- monoclinic Ta4WCN4 [C2], (20-1) face: an ML model of the study of adsorption in HSE06 (starting from r²SCAN's structures) HSE06 adsorption energy of CO -2.38 eV
- tetragonal MoIrPt2 [I4/mmm], (101) face: ML-RPBE E_ads(H) from RPBE -0.46 eV
- tetragonal MnCr4Ga3 [I4/mmm], (114) face: ML-RPBE E_ads(H) from RPBE -0.62 eV
- cubic Nb3Ga3C [Fd-3m], (111) face: ML-RPBE E_ads(H) from RPBE -0.79 eV
- Cs2PtC2 [P-3m1], (10-10) surface: an ML model of the study of adsorption in HSE06+D4 (starting from r²SCAN's structures) H* adsorption energy ΔE_ads (hybrid DFT, HSE06+D4) 0.51 eV
- YPdSn3 [Cmmm], (131) surface: ML-RPBE E_ads(H) from RPBE 0.07 eV
- Fe5In3 [Cmmm], (221) surface: an ML model of the study of adsorption in HSE06 (starting from r²SCAN+rVV10's structures) HSE06 adsorption energy of C 2.22 eV
- rhombohedral Ta3WSeS7 [R3m], (10-17) face: ML-RPBE energy of adsorption of OH (GGA-RPBE) -0.36 eV
- monoclinic SiTeS [P21/c], (11-3) face: ML-DFT (r2SCAN) E_ads(H) from r2SCAN 0.79 eV
- Fe4Co8Pt3 [I4/mmm], (001) surface: ML-RPBE energy of adsorption of OOH (GGA-RPBE) 3.74 eV
- monoclinic Bi3GaTe6 [P21/m], (001) face: ML-RPBE energy of adsorption of HCOO (GGA-RPBE) 0.08 eV
- trigonal LiSc3Ru2 [P-3m1], (11-20) face: ML-RPBE E_ads(H) from RPBE -0.94 eV
- hexagonal Zr6AlSn [P-6m2], (0001) face: ML-RPBE E_ads(H) from RPBE -1.16 eV
- SmV6Fe8Bi4 [P-6m2], (20-21) surface: ML-RPBE E_ads(C) from RPBE 1.46 eV
- rhombohedral Nb3Fe3Al2 [R32], (10-11) face: ML-DFT (r2SCAN) r²SCAN adsorption energy of NH3 -1.22 eV
- tetragonal CoRu2Pa2 [P4/mbm], (201) face: an ML model of the study of adsorption in HSE06 (starting from r²SCAN+rVV10's structures) HSE06 adsorption energy of H2O -0.65 eV
- orthorhombic Hf5B6 [Cmmm], (131) face: an ML model of the study of adsorption in HSE06 (starting from r²SCAN's structures) HSE06 adsorption energy of OH -2.17 eV
- monoclinic Mg2Sb3AsS8 [P21], (010) face: an ML model of the study of adsorption in HSE06 (starting from r²SCAN+rVV10's structures) HSE06 adsorption energy of CO -0.33 eV
- hexagonal NaTi12Si6N6S6 [P-62m], (10-10) face: ML-DFT (r2SCAN) E_ads(F) from r2SCAN -2.23 eV
- tetragonal ZnGa2SiAs4 [I-42m], (102) face: ML-RPBE E_ads(N) from RPBE 1.01 eV
- orthorhombic Ta8B11 [Cmcm], (001) face: ML-RPBE E_ads(H) from RPBE -0.62 eV
- orthorhombic nickel(II) sulfide (NiS) [Cmcm], (100) face: an ML model of the study of adsorption in HSE06+D4 (starting from r²SCAN's structures) S* adsorption energy ΔE_ads (hybrid DFT, HSE06+D4) 0.18 eV
- rhombohedral Ni4Ag2Sn2PPd26 [R-3m], (01-18) face: ML-RPBE E_ads(H) from RPBE -0.41 eV
- trigonal CoIrZn6 [P-3m1], (0001) face: ML-DFT (r2SCAN) E_ads(H) from r2SCAN -0.39 eV